Q: What does ML-r²SCAN+U give for Li3Mn2Ni3F28 (space group R-3m, #166) (at 300 K)?
A: The thermal diffusivity due to phonons is 0.62 mm²/s.

Task: estimate the ML-DFT-r2SCAN result for Fe3MnSe4 (space group I-42m) (at 300 K).
Answer: thermal diffusivity due to phonons 4.0 mm²/s

Q: What does ML-DFT-r2SCAN give for Li8TiAs4 (space group Fd-3m) (at 300 K)?
A: The thermal diffusivity due to phonons is 1.27 mm²/s.

Q: What does ML-DFT-r2SCAN give for SrMgOTe (space group Cmc21, #36) (at 300 K)?
A: The thermal diffusivity due to phonons is 2.37 mm²/s.